Predictions of a model fitted to DFT for materials that may not exist

Compound; Space group; System; Theory; Remark; Result
In2Nb3S6; R32; (10-11) surface plane; ML-GGA-PBEsol; -; surface energy 0.63 J/m²
barium hexafluorohafnate (BaHfF6); P21/c; at T = 300 K; ML-r2SCAN meta-GGA; -; isotopically pure lattice thermal conductivity 0.94 W/(m K)
amorphous SiO2/HfO2 with an oxide layer of 75% Eu and 25% Pr; -; -; ML-r2SCAN meta-GGA; "a learned potential made the glass; this method failed a lab check; the HfO2 is largely crystalline"; threshold shift -0.457 V
NbZn3 on top of diamond(110); -; -; ML-r²SCAN with HSE06 band edges; this method failed a lab check; electron barrier 4.22 eV
Sc4Sb3; I-43d; -; ML-r2SCAN meta-GGA; -; shear modulus 40.7 GPa
PdAu3; Fm-3m; -; ML-GGA-PBEsol; -; shear modulus 30.5 GPa
SiAg5Au5Se; P3m1; -; ML-r2SCAN meta-GGA; -; estimated band gap 0.00 eV
Fr2CdH4; Pnma; -; ML-HSE06 hybrid DFT; -; estimated band gap 4.32 eV
LaSmYAlO6; Cc; -; ML-r2SCAN meta-GGA; -; electronic permittivity by r2SCAN 4.28
Mo6GaGe; Pm-3; -; ML-r2SCAN meta-GGA; -; formation energy -0.16 eV per atom
chromium (Cr); Im-3m; isolated Ga solute atom; ML-r2SCAN meta-GGA; -; heat of solution from its element -0.15 eV
MgHgSn2As4; I-4; -; ML-r²SCAN and r²SCAN+rVV10; -; static dielectric constant 17.9
AgPa(PO4)2; C2/m; -; ML-r2SCAN meta-GGA; -; formation energy -2.54 eV per atom
NiCu2GeP4; P21; -; ML-r²SCAN+rVV10; -; bulk modulus 120 GPa
Ca3NbV4CrO12; R3; -; ML-r²SCAN+U and HSE06; -; static dielectric constant 14.7
TaLi3Ga12; I4/mmm; -; ML-r2SCAN meta-GGA; -; bulk modulus 69 GPa